Estimated by a model fitted to DFT

face-centered cubic Rh(110)/trigonal AgScSe2(10-10) junction by ML-estimated r2SCAN+rVV10 (remark: this method failed a lab check: work of separation) => work of separation 2.2 J/m2
ε-Ni3N(0001)/tetragonal Cu2WS4(001) junction by ML-estimated r2SCAN+rVV10 (remark: this method failed a lab check: work of separation) => work of separation 1.7 J/m2
Fm-3m Pt(100) on Pmmn Cu3Sn(001) by ML-estimated r2SCAN+rVV10 => work of separation 3.8 J/m2
cubic Ca3SnO(100)/NaCl-type TbN(100) junction by ML-estimated r2SCAN+rVV10 => work of separation 1 J/m2
tetragonal Pt2Si(112)/cubic Nb3Sn(100) junction by ML-estimated r2SCAN+rVV10 => work of separation 3.7 J/m2
I4/mmm WSi2(001) on P-3m1 SrMg2N2(10-11) by ML-estimated r2SCAN+rVV10 (remark: this method failed a lab check: work of separation) => work of separation 1.2 J/m2
hexagonal Nb5N6(10-10)/orthorhombic Ba2ZnBi2(010) junction by ML-estimated r2SCAN+rVV10 (remark: this method failed a lab check: work of separation) => work of separation 1.7 J/m2
body-centered cubic Na(110)/trigonal TiTe2(0001) junction by ML-estimated r2SCAN+rVV10 => work of separation 1.1 J/m2
monoclinic HfTe3(001)/D03 LaMg3(100) junction by ML-estimated r2SCAN+rVV10 => work of separation 1.7 J/m2
hexagonal MnSb(10-10)/SiO2(100) (I-42d) junction by ML-estimated r2SCAN+rVV10 (remark: this method failed a lab check: work of separation) => work of separation 1.5 J/m2
Hf(0001) bonded to Sn-terminated Ti2SnC(0001) (211 MAX type) by ML-estimated r2SCAN+rVV10 (remark: this method has passed no lab check, and failed one on pairs that react) => work of separation 3.4 J/m2
cubic ZrMo2(100)/layered perovskite Ca3Ti2O7(100) junction by ML-estimated r2SCAN+rVV10 (remark: this method failed a lab check: work of separation) => work of separation 2.1 J/m2
hexagonal close-packed Os(0001)/β-Ta2N(0001) junction by ML-estimated r2SCAN+rVV10 => work of separation 6.4 J/m2
rhombohedral perovskite LaCuO3(11-20)/hexagonal Ti(10-11) junction by ML-estimated r2SCAN+rVV10 => work of separation 8 J/m2
Pm-3m FeRh(111) on P213 CoSi(100) by ML-estimated r2SCAN+rVV10 => work of separation 3.6 J/m2
Sr(001) bonded to TiSi-terminated Ti5Si3(10−11) (Mn5Si3 type) by ML-estimated r2SCAN+rVV10 (remark: this method has passed no lab check, and failed one on pairs that react) => work of separation 1.7 J/m2
tetragonal TmOI(001)/cubic GaP(100) junction by ML-estimated r2SCAN+rVV10 => work of separation 0.4 J/m2
hexagonal Sr(10-10)/cubic Nb3Pt(100) junction by ML-estimated r2SCAN+rVV10 => work of separation 2.2 J/m2
tetragonal CuAu(101)/face-centered cubic Pt(100) junction by ML-estimated r2SCAN+rVV10 => work of separation 3.5 J/m2
bct In(001)/orthorhombic AlInN2(110) [wurtzite (10-10)] junction by ML-estimated r2SCAN+rVV10 (remark: this method failed a lab check: work of separation) => work of separation 1.4 J/m2
Pm-3m NbIr3(110) on R-3 Y6WO12(11-20) by ML-estimated r2SCAN+rVV10 (remark: this method failed a lab check: work of separation) => work of separation 1.8 J/m2
cubic Laves phase HfMo2(110)/tetragonal Mo2B(101) junction by ML-estimated r2SCAN+rVV10 => work of separation 6 J/m2
Pm-3m MgAu(110) on R-3m Bi(01-12) by ML-estimated r2SCAN+rVV10 => work of separation 1.1 J/m2
cubic PmPo(100)/fcc Cu(110) junction by ML-estimated r2SCAN+rVV10 => work of separation 1.9 J/m2
bct In(110)/cubic LaTe(100) junction by ML-estimated r2SCAN+rVV10 => work of separation 1.3 J/m2
Ir(111) bonded to SiO2(101) (α-cristobalite structure) by ML-estimated r2SCAN+rVV10 (remark: this method failed a lab check: a work of adhesion's change between two substrates) => work of separation 0.4 J/m2
Ba(110) bonded to Nb2O5(111) (B-type pentoxide type) by ML-estimated r2SCAN+rVV10 (remark: this method failed a lab check: a work of adhesion's change between two substrates) => work of separation 1.9 J/m2
hexagonal TiB2(10-11)/cubic InAs(111)A junction by ML-estimated r2SCAN+rVV10 (remark: this method failed a lab check: work of separation) => work of separation 1.5 J/m2
orthorhombic HfTe5(021)/anosovite-type Ta3N5(001) junction by ML-estimated r2SCAN+rVV10 (remark: this method failed a lab check: work of separation) => work of separation 0.6 J/m2
cubic YPd3(110)/orthorhombic SrGd2O4(001) junction by ML-estimated r2SCAN+rVV10 (remark: this method failed a lab check: work of separation) => work of separation 1.4 J/m2
Fm-3m Fe3Al(100) on Fm-3m Pt(100) by ML-estimated r2SCAN+rVV10 => work of separation 6.6 J/m2
Cmcm Hf3AlN(021) on C2/c MgGeO3(110) by ML-estimated r2SCAN+rVV10 (remark: this method failed a lab check: work of separation) => work of separation 1.9 J/m2